Machine-learning estimates, not calculations

Calculations on Pnma Ca₃SiO (001) covered by P4₁32 Mo₃Al₂C (110) with estimated r²SCAN+rVV10 (remark: this method failed a lab check: work of separation) yield a work of separation of 1.84 J/m².

With estimated r²SCAN+rVV10, we obtain for a film of Cu (111) on ruthenium diboride-type OsB₂ (210) (remark: this method has passed no lab check, and failed one on pairs that react) a work of separation of 3.17 J/m².